# Properties predicted by machine learning for possibly hypothetical materials

Calculations on a Tl(0001) coating on rock salt-type SrO(110) with ML-r2SCAN+rVV10 with HSE06 band edges yield a Schottky barrier to the conduction band of 1.6 eV.
With ML-HSE06 + spin-orbit coupling, we obtain for the In₀.₂₅Ga₀.₇₅P₀.₃₇₅Sb₀.₆₂₅–In₀.₅Al₀.₄₃₇₅Ga₀.₀₆₂₅As₀.₈₇₅Sb₀.₁₂₅ heterointerface on a (001) InP substrate (remark: this method failed a lab check) a valence-band edge of In₀.₂₅Ga₀.₇₅P₀.₃₇₅Sb₀.₆₂₅ above that of In₀.₅Al₀.₄₃₇₅Ga₀.₀₆₂₅As₀.₈₇₅Sb₀.₁₂₅ of 0.5 eV.
With ML-r²SCAN, we obtain for Ba₃P₂O₆ in R-3m (at 300 K) a phonon thermal conductivity of the isotopically pure crystal of 1.3 W m-1 K-1.
With ML-r2SCAN with HSE06 band edges, we obtain for a WIr₃ contact on β-Ga₂O₃(100) (remark: this method failed a lab check) a Schottky barrier to the conduction band of 0.7 eV.